formula, space group, method, result
TiIrPdAl, P4mm, ML-r²SCAN, ε2 at 0.5 eV excluding the intraband (Drude) term 52
Bi2GeO5, "P212121, no. 19", ML-r²SCAN shifted to the HSE06 gap, Abbe value 23
BaAlH5, "P21, no. 4", ML-r²SCAN, frequency of the highest polar LO mode 1683 cm-1
Tl2Se2S, I41md, ML-r²SCAN and r²SCAN+rVV10, Δn 0.13
tetragonal Sr2TiO4(001) covered by orthorhombic Sc2Se3(001), -, ML-r²SCAN+rVV10, smallest cross-interface atomic separation 1.9 Å
Na3SbCl2F6, "P21/m, no. 11", ML-HSE06, estimated lowest direct energy gap with spin–orbit effects 4.9 eV
Ir2HfGa, "Fm-3m, no. 225", ML-r²SCAN, highest magnetic moment on any atom 0.34 μB
Y2Sc6Zr, "R-3m, no. 166", ML-r²SCAN, absorptive part ε2 of the interband dielectric function averaged from 800 to 2500 nm 36